At the ML-r2SCAN+U and HSE06 level, RuIr2Sb2(PO4)6 (R-3) shows an ionic permittivity of 4.6.
At the ML-PBEsol+U level, Lu2MgIrO6 (P2_1/c) shows an ionic permittivity of 12.
At the ML-r2SCAN+U+rVV10 and HSE06 level, RbVF3 (P63/mmc) shows an ionic permittivity of 3.4.
At the ML-r²SCAN level, SrZrV2O8 (P-3m1) shows an ionic permittivity of 13.